molybdenum oxide Mo$_{4}$O$_{7}$ (space group P$\bar{1}$), at 300 K; ML-r²SCAN; isotopically pure lattice thermal conductivity: 17.1 W/(m K)
YAg3Sc2Se6 (space group C2/m); ML-r²SCAN; mean lattice thermal conductivity with one isotope of each element at 300 K by the Boltzmann equation in r2SCAN: 0.68 W/(m K)
AuAl36B11N48 (space group P1), temperature: 300; ML-r²SCAN; mean lattice thermal conductivity with one isotope of each element at 300 K by the Boltzmann equation in r2SCAN: 29.0 W/(m K)
magnesium aluminum gallium telluride MgAlGaTe$_{4}$ (space group I$\bar{4}$), temperature: 300; ML-r²SCAN; mean lattice thermal conductivity with one isotope of each element at 300 K by the Boltzmann equation in r2SCAN: 4.8 W/(m K)
CsRb2Zn3Sb3 (space group P-1), temperature: 300; ML-r²SCAN; mean lattice thermal conductivity with one isotope of each element at 300 K by the Boltzmann equation in r2SCAN: 0.70 W/(m K)
Mg18GeSe13S6 (space group R-3), temperature: 300; ML-r²SCAN+rVV10; mean lattice thermal conductivity with one isotope of each element at 300 K by the Boltzmann equation in r2SCAN: 2.54 W/(m K)
potassium magnesium bromide KMgBr$_{3}$ (space group P6$_{3}$/mmc), at 300 K; ML-r²SCAN+U+rVV10; isotopically pure lattice thermal conductivity: 0.84 W/(m K)
Ga$_{2}$(HPO$_{3}$)$_{3}$ (space group P6$_{3}$/m), at 300 K; ML-r²SCAN; isotopically pure lattice thermal conductivity: 2.90 W/(m K)
Tl2PaTaO6 (space group Fm-3m), at 300 K; ML-r²SCAN; isotopically pure lattice thermal conductivity: 3.11 W/(m K)
indium iron oxide In$_{12}$FeO$_{20}$ (space group P222$_{1}$), at 300 K; ML-r²SCAN+U; isotopically pure lattice thermal conductivity: 4.5 W/(m K)
lithium palladium scandium oxide Li$_{3}$PdSc$_{3}$O$_{8}$ (space group R$\bar{3}$m), temperature: 300; ML-r²SCAN; mean lattice thermal conductivity with one isotope of each element at 300 K by the Boltzmann equation in r2SCAN: 3.9 W/(m K)
zinc bismuth platinum oxide ZnBi$_{2}$PtO$_{6}$ (space group Pbcm), at 300 K; ML-r²SCAN; isotopically pure lattice thermal conductivity: 2.62 W/(m K)
calcium lanthanum phosphide Ca$_{3}$LaP$_{3}$ (space group P2$_{1}$3), at 300 K; ML-r²SCAN; isotopically pure lattice thermal conductivity: 2.11 W/(m K)
LaSc4NbO10 (space group P21); ML-r²SCAN+rVV10; mean lattice thermal conductivity with one isotope of each element at 300 K by the Boltzmann equation in r2SCAN: 2.58 W/(m K)
Co5NaS8 (space group C2/m, #12), temperature: 300; ML-r²SCAN+rVV10; mean lattice thermal conductivity with one isotope of each element at 300 K by the Boltzmann equation in r2SCAN: 4.1 W/(m K)
BeZnSi2As4 (space group I-4); ML-r²SCAN; mean lattice thermal conductivity with one isotope of each element at 300 K by the Boltzmann equation in r2SCAN: 41 W/(m K)
calcium vanadium fluoride CaVF$_{4}$ (space group I4$_{1}$md), at 300 K; ML-r²SCAN+U; isotopically pure lattice thermal conductivity: 5.7 W/(m K)
rubidium yttrium neptunium sulfide Rb$_{4}$Y$_{3}$NpS$_{8}$ (space group R$\bar{3}$m), at 300 K; ML-r²SCAN+rVV10; isotopically pure lattice thermal conductivity: 3.4 W/(m K)
Ba3Ni2O5 (space group Immm), at 300 K; ML-r²SCAN+U; isotopically pure lattice thermal conductivity: 4.8 W/(m K)
Li$_{2}$SnSeO$_{2}$ (space group Cmc2$_{1}$); ML-r²SCAN+rVV10; mean lattice thermal conductivity with one isotope of each element at 300 K by the Boltzmann equation in r2SCAN: 7.6 W/(m K)
nickel rhenium oxide NiReO$_{3}$ (space group R$\bar{3}$), at 300 K; ML-r²SCAN+U; isotopically pure lattice thermal conductivity: 14.9 W/(m K)
B$_{4}$Sb$_{3}$P (space group P$\bar{4}$3m), temperature: 300; ML-r²SCAN; mean lattice thermal conductivity with one isotope of each element at 300 K by the Boltzmann equation in r2SCAN: 191 W/(m K)
beryllium strontium fluoride BeSr$_{2}$F$_{6}$ (space group P2$_{1}$/c), at 300 K; ML-r²SCAN; isotopically pure lattice thermal conductivity: 1.46 W/(m K)
rubidium lithium gallium selenide RbLiGa$_{2}$Se$_{3}$ (space group P2$_{1}$/m); ML-r²SCAN; mean lattice thermal conductivity with one isotope of each element at 300 K by the Boltzmann equation in r2SCAN: 1.21 W/(m K)
Zn7Fe2Ni2O12 (space group Fd-3m), at 300 K; ML-r²SCAN+U; isotopically pure lattice thermal conductivity: 10.8 W/(m K)
Rb$_{2}$CdGeSe$_{4}$ (space group R$\bar{3}$), at 300 K; ML-r²SCAN+rVV10; isotopically pure lattice thermal conductivity: 0.47 W/(m K)
silver titanium fluoride Ag$_{3}$TiF$_{7}$ (space group R3m); ML-r²SCAN; mean lattice thermal conductivity with one isotope of each element at 300 K by the Boltzmann equation in r2SCAN: 0.87 W/(m K)
Cu2In2Te3S (space group C2); ML-r²SCAN+rVV10; mean lattice thermal conductivity with one isotope of each element at 300 K by the Boltzmann equation in r2SCAN: 5.8 W/(m K)
Al2GeO5 (space group P21/c), temperature: 300; ML-r²SCAN; mean lattice thermal conductivity with one isotope of each element at 300 K by the Boltzmann equation in r2SCAN: 18.2 W/(m K)
magnesium zinc oxide Mg$_{2}$ZnO$_{3}$ (space group Immm), temperature: 300; ML-r²SCAN; mean lattice thermal conductivity with one isotope of each element at 300 K by the Boltzmann equation in r2SCAN: 17.8 W/(m K)
KTaTh$_{2}$ON$_{4}$ (space group P$\bar{6}$c2), temperature: 300; ML-r²SCAN; mean lattice thermal conductivity with one isotope of each element at 300 K by the Boltzmann equation in r2SCAN: 7.1 W/(m K)
YTe$_{2}$AsSe$_{4}$ (space group P$\bar{1}$), temperature: 300; ML-r²SCAN+rVV10; mean lattice thermal conductivity with one isotope of each element at 300 K by the Boltzmann equation in r2SCAN: 1.14 W/(m K)